Surrogate-model predictions

Q: What does ML-estimated hybrid DFT (HSE06) give for the complex formed by Ca at the Hf position and N in an interstitial position in m-HfO2?
A: The binding energy (positive if they attract) (Ca_Hf(-2) + N_i(+1) → Ca_Hf–N_i(-1)) is 1.2 eV.